Formula; Space group; Functional; ω_p,max [eV]
rhodium monogermanide; P21/c; ML-DFT (r2SCAN); 2.23
Y10Ga2Ag9SbAu2; I4mm; ML-DFT (r2SCAN); 2.96
Zr3Au2Ir; P4/mmm; ML-DFT (r2SCAN); 5.61
YHf6Mn4Fe2; P-1; ML-DFT (r2SCAN); 2.23